Values estimated by a neural network for materials that may not exist

ML-HSE06+SOC gives the Al₀.₆₂₅Ga₀.₃₇₅As₀.₃₇₅P₀.₆₂₅–AlGaAs (Al fraction 0.9375) heterointerface (substrate: GaP(110)) (remark: this method failed a lab check) a valence band discontinuity ΔEv (positive if higher in Al₀.₆₂₅Ga₀.₃₇₅As₀.₃₇₅P₀.₆₂₅) of -0.24 eV.

ML-r2SCAN gives the Al host with Cl solute at T = 850 K a ΔG_seg (bulk → GB) of -1.39 eV.

ML-r2SCAN+rVV10 predicts that SrSnO₃(010) [Pnma] on a BaO₂(001) [I4/mmm] substrate (remark: this method failed a lab check) has a work of separation W_sep of 1.21 J m-2.

ML-r2SCAN predicts that SiTe (space group P4/nmm) has an electron-phonon resistivity at 300 K of 57 μΩ cm.

ML-r2SCAN+rVV10 predicts that trigonal SnAsS (space group P3̄m1) has an unscreened plasma frequency of 0.99 eV.

ML-r2SCAN+rVV10 with HSE06 band edges predicts that Pna21 MgSiN2(100) on Pm-3m LaAlO3(110), fit 2 has a valence band discontinuity ΔEv (positive if higher in MgSiN₂) of 1.77 eV.

ML-r2SCAN+rVV10 with HSE06 band edges predicts that Fm-3m NdTe(100) on Imma MgB7(011) (remark: this method failed a lab check; 4f levels left out) has a barrier height ΦBn of 1.15 eV.

ML-r2SCAN+rVV10 with HSE06 band edges gives the In₆S₇(001) [P2₁/m]/TeO₂(101) [P4₁2₁2] interface, coincidence cell 2 a valence band discontinuity ΔEv (positive if higher in In₆S₇) of 2.21 eV.

ML-r2SCAN predicts that the (101̄1) facet of hexagonal LaYSc₆ (space group P6̄m2) has a work function φ of 3.10 eV.

ML-r2SCAN+rVV10 gives rhombohedral ThMgSiTe₂Se₅ (space group R3̄) a ΔEf of -0.97 eV per atom.

ML-r2SCAN gives the (201) facet of tetragonal LiAu₂Al₂ (space group P4/nmm) a work function φ of 4.08 eV.

ML-r2SCAN+rVV10 gives the (170) facet of orthorhombic Cs₂MgSe₂ (space group Ibam) a surface energy γ of 0.29 J m-2.